Neural-network predictions for possibly hypothetical materials.

Within ML-r2SCAN with HSE06's shift, Ga–Ge–Se glass (17 at.% Ga, 19 at.% Ge and 64 at.% Se) (remark: a learned potential made the glass; this method failed a lab check) is found to have a predicted Tauc gap of 1.56 eV.

amorphous In88Si12 oxynitride with 11% N was studied in ML-r2SCAN with HSE06's shift (remark: a learned potential made the glass; this method failed a lab check), where its predicted Tauc gap equals 2.18 eV.

Sb–Se glass (62 at.% Sb and 38 at.% Se) was studied in ML-r2SCAN with HSE06's shift (remark: a learned potential made the glass; this method failed a lab check), where its predicted Tauc gap equals 0.48 eV.

Within ML-r2SCAN with HSE06's shift, bismuth boron tungsten oxide glass (B/(Bi+B+W) = 0.21, W/(Bi+B+W) = 0.2) (remark: a learned potential made the glass; this method failed a lab check) is found to have a predicted Tauc gap of 3.66 eV.

Within ML-r2SCAN with HSE06's shift, amorphous Ni67Y26Ge7 oxynitride with 85% N (remark: a learned potential made the glass; this method failed a lab check) is found to have a predicted Tauc gap of 2.63 eV.

Ti-Zr-O glass (cation ratio Ti:Zr = 92:8) was studied in ML-r2SCAN with HSE06's shift (remark: a learned potential made the glass; this method failed a lab check), where its predicted Tauc gap equals 4.01 eV.

Within ML-r2SCAN with HSE06's shift, amorphous Si25Se37S27Te11 (remark: a learned potential made the glass; this method failed a lab check) is found to have a predicted Tauc gap of 1.70 eV.

niobium aluminum oxide glass (Al/(Nb+Al) = 0.48) was studied in ML-r2SCAN with HSE06's shift (remark: a learned potential made the glass; this method failed a lab check), where its predicted Tauc gap equals 4.35 eV.

Within ML-r2SCAN with HSE06's shift, hafnium silicon barium titanium oxide glass (Si/(Hf+Si+Ba+Ti) = 0.3, Ba/(Hf+Si+Ba+Ti) = 0.14, Ti/(Hf+Si+Ba+Ti) = 0.08) (remark: a learned potential made the glass; this method failed a lab check) is found to have a predicted Tauc gap of 4.62 eV.

Within ML-r2SCAN with HSE06's shift, aluminum germanium calcium oxide glass (Ge/(Al+Ge+Ca) = 0.07, Ca/(Al+Ge+Ca) = 0.06) (remark: a learned potential made the glass; this method failed a lab check) is found to have a predicted Tauc gap of 5.12 eV.

Within ML-r2SCAN with HSE06's shift, niobium zirconium tungsten oxide glass (Zr/(Nb+Zr+W) = 0.17, W/(Nb+Zr+W) = 0.04) (remark: a learned potential made the glass; this method failed a lab check) is found to have a predicted Tauc gap of 4.15 eV.

tin niobium hafnium oxide glass (Nb/(Sn+Nb+Hf) = 0.39, Hf/(Sn+Nb+Hf) = 0.15) was studied in ML-r2SCAN with HSE06's shift (remark: a learned potential made the glass; this method failed a lab check), where its predicted Tauc gap equals 3.91 eV.

Within ML-r2SCAN with HSE06's shift, amorphous Bi65P35 oxide (remark: a learned potential made the glass; this method failed a lab check) is found to have a predicted Tauc gap of 3.95 eV.

Within ML-r2SCAN with HSE06's shift, Nb–Ge–Se glass (88 at.% Nb, 6 at.% Ge and 6 at.% Se) (remark: a learned potential made the glass; this method failed a lab check) is found to have a predicted Tauc gap of 2.80 eV.

Within ML-r2SCAN with HSE06's shift, SiTaON glass (33.8 at.% Si, 5.5 at.% Ta, 19.4 at.% O and 41.3 at.% N) (remark: a learned potential made the glass; this method failed a lab check) is found to have a predicted Tauc gap of 3.63 eV.

Si–As–Sb–Se glass (26 at.% Si, 16 at.% As, 8 at.% Sb and 50 at.% Se) was studied in ML-r2SCAN with HSE06's shift (remark: a learned potential made the glass; this method failed a lab check), where its predicted Tauc gap equals 1.74 eV.